Machine-learning estimates, not calculations

Crystal; System; Method; Remark; (0/+1) defect level above the top of the valence band [eV]
baddeleyite-type hafnium(IV) oxide; Ba–O defect pair (Ba_Hf–O_i); ML-predicted hybrid DFT (HSE06); shallow levels aren't counted; 0.84